Neural-network predictions for real and hypothetical materials (not first-principles results).

compound & theory & remark & valence band offset ΔE$_v$ (positive if lower in the substrate) [eV] \\
\hline
PtAs$_2$(100)/Na$_2$Te(110) heterojunction & ML-r2SCAN+rVV10 with HSE06 band edges & - & 1.15 \\
CsF(100)/tetragonal PbTiO$_3$(100) heterojunction & ML-r2SCAN+rVV10 with HSE06 band edges & - & -2.97 \\
tetragonal HfO$_2$(100)/YF$_3$(010) heterojunction & ML-r2SCAN+rVV10 with HSE06 band edges & - & 3.25 \\
YN(100)/Te$_2$SO$_7$(010) heterojunction & ML-r2SCAN+rVV10 with HSE06 band edges & - & 3.73 \\
R-3m RbLaO2(10-11) on F-43m TmNiSb(100) & ML-r2SCAN+rVV10 with HSE06 band edges & 4f levels left out & -3.58 \\
PbTe(100)/CuInS$_2$(101) heterojunction & ML-r2SCAN+rVV10 with HSE06 band edges & - & 0.35 \\
I41/a SrMoO4(001) on Pbam Bi2Al4O9(100) & ML-r2SCAN+rVV10 with HSE06 band edges & - & -2.30 \\
BaCu$_2$S$_2$(001)/monoclinic BiVO$_4$(010) heterojunction & ML-r2SCAN+rVV10 with HSE06 band edges & - & 2.33 \\